* Al18 Ba2 Cu6 Pd1 Pt7 Si3 (space group P4̄m2): ML-DFT-r2SCAN reflectivity at 450 nm 47 %
* Bi3 Ga5 S12 (space group P1̄): ML-DFT-HSE06 estimated E_g (direct) 2.8 eV